In place of calculations or measurements, all entries below give a machine-learned model's estimate of what the named method would yield. Some random noise has been added.

When Zn at a site normally held by Si at the interface between Mo3Si and Si(110) (remark: an idealized interface) is treated with ML-predicted r2SCAN, the energy of segregation (dopant at the optimal interface site minus dopant in the semiconductor) is -1.83 eV.
Using ML-predicted r2SCAN, we find that the minimum segregation energy (interface minus semiconductor interior, at the most favourable site) for an extra Ru atom between lattice sites located at the Si(001)/WNi4 (relaxed from COD 1523560) boundary (remark: an idealized interface) is -1.4 eV.
The ML-predicted r2SCAN functional places the segregation energy (final minus initial energy as the dopant leaves the semiconductor interior for the best interface site) for one Ni atom in an interstitial position where amorphous Ta0.7Ga0.3O2.2 meets Si(001) (remark: an idealized interface; a learned potential made the glass) at about -0.8 eV.
The table lists the ML-predicted r2SCAN dopant segregation energy (positive if the dopant prefers the semiconductor interior to every interface site) for the F interstitial at the Si(111) face beneath a layer of Zr2Cu (relaxed from COD 1524981) (remark: an idealized interface) as -1.7 eV.
At the ML-predicted r2SCAN level, the interfacial segregation energy for N on a host lattice site at the junction of Zr2Rh and Ge(111) (remark: an idealized interface) is about -2.7 eV.
[ML-predicted r2SCAN] The segregation energy (minimum dopant energy over interface sites minus its energy within the semiconductor) for the B interstitial located at the Si(111)/Re boundary (remark: an idealized interface) is -3.42 eV.
For an interface between Ca5Ge3 (relaxed from COD 1525750) and Ge(001) containing an interstitial Sc atom (remark: an idealized interface), the minimum segregation energy (interface minus semiconductor interior, at the most favourable site) at the ML-predicted r2SCAN level of theory is -0.9 eV.
Within ML-predicted r2SCAN, the segregation energy for the Zr2Si (relaxed from COD 2310931)/SiGe(001) heterointerface hosting Bi on a host lattice site (remark: an idealized interface) comes to -0.9 eV.
For an extra Fe atom between lattice sites located at the Si(001)/LaZn4 boundary (remark: an idealized interface), ML-predicted r2SCAN gives the segregation energy (negative when the best interface site is more stable than a site inside the semiconductor) as -2.43 eV.
For one S atom in an interstitial position at the boundary between Si(001) and a film of amorphous Ba0.8La0.2O1.1 (remark: an idealized interface; a learned potential made the glass), we find the ML-predicted r2SCAN interfacial dopant segregation energy to be about -1.8 eV.
